Surrogate-model predictions

formula & symmetry & system & functional & result \\
\hline
sphalerite (ZnS) & - & extra Cl atom between lattice sites adjacent to an interstitial C atom & ML-predicted HSE06 & reaction energy gain for C_i(+1) + Cl_i(-1) → C_i–Cl_i(0) 1.38 eV \\
hafnon, HfSiO4 & - & Te atom occupying an O site next to a missing Si atom & ML-predicted HSE06 & charge-conserving binding energy for Te_O(0) + v_Si(-2) → Te_O–v_Si(-2) 5.67 eV \\
beta-Si3N4 & P63/m & Zr_Si-H_i complex & ML-estimated HSE06 & binding energy associated with Zr_Si(-1) + H_i(-1) → Zr_Si–H_i(-2) 0.25 eV \\
hexagonal La2O3 & - & nearest-neighbor pair of iron substituting for lanthanum and chlorine on the oxygen site & ML-predicted HSE06 & binding energy in the neutral charge state 3.24 eV \\
bixbyite In2O3 & Ia-3 & Cd on In's site next to interstitial F & ML-predicted HSE06 & binding energy with pair and constituents neutral 0.45 eV \\
zinc-blende GaAs & - & F occupying one As site in the first coordination shell of F substituting for As & surrogate HSE06 & binding energy (positive if they attract) (F_As(0) + F_As(+2) → F_As–F_As(+2)) 1.17 eV \\
wurtzite ZnO & - & Al_Zn substitution next to a lithium atom at an interstitial site & surrogate HSE06 & binding energy (Fermi level at the conduction band's bottom) -0.59 eV \\
InGaZnO4 & P2/m & Sn on the Zn sublattice and substitutional O on the In site on neighbouring sites, an ordered alloy & surrogate HSE06 & pair binding energy at total charge 0 1.2 eV \\
diamond cubic Si & Fd$\bar{3}$m & complex of a P substitutional and an interstitial vanadium atom & estimated DFT-HSE06 & pairing energy (neutral pair from neutral constituents, positive means attraction) 0.51 eV \\
monoclinic ZrO2 & P21/c & Zn_Zr-O_i pair & surrogate HSE06 & binding energy of the pair in charge state 0 1.49 eV \\
wurtzite AlN & - & C_N-N_i complex & surrogate HSE06 & binding energy of the neutral pair 2.75 eV \\
orthorhombic Si2N2O & - & F on O's site next to Ti on Si's site & ML-HSE06 & binding energy associated with F_O(-1) + Ti_Si(-1) → F_O–Ti_Si(-2) 0.05 eV \\
ZrSiO4 & I41/amd & Li_Si-Si_Zr pair & ML-HSE06 & binding energy associated with Li_Si(-1) + Si_Zr(0) → Li_Si–Si_Zr(-1) 1.33 eV \\
rhombohedral LaAlO3 & - & nearest-neighbour configuration of substitutional Al on the La site and substitutional Na on the La site & surrogate HSE06 & binding energy (positive if they attract) (Al_La(-1) + Na_La(-2) → Al_La–Na_La(-3)) -0.14 eV \\
anatase TiO2 & - & Cl_i interstitial next to an extra, interstitial Cr atom & ML-estimated HSE06 & reaction energy gain for Cl_i(+1) + Cr_i(+4) → Cl_i–Cr_i(+5) -0.04 eV \\
α-quartz SiO2 & - & Se_O-Y_Si complex & surrogate HSE06 & charge-conserving binding energy for Se_O(0) + Y_Si(0) → Se_O–Y_Si(0) 2.18 eV \\